Calculated results with some random noise added

compound, system, functional, remark, result
corundum (alumina), pair made of an aluminum vacancy defect and carbon incorporated on the aluminum sublattice (VAl–CAl), approximate DFT-HSE06, C_Al–v_Al(-3) may not be converged; C_Al–v_Al(-4) may not be converged, (3-/4-) defect level below the bottom of the conduction band 1.06 eV
monoclinic zirconia, pair made of an oxygen vacancy defect and niobium incorporated on the zirconium sublattice (VO–NbZr), approximate DFT-HSE06, -, "complex binding energy (neutral pair from neutral constituents, positive = bound) 0.53 eV"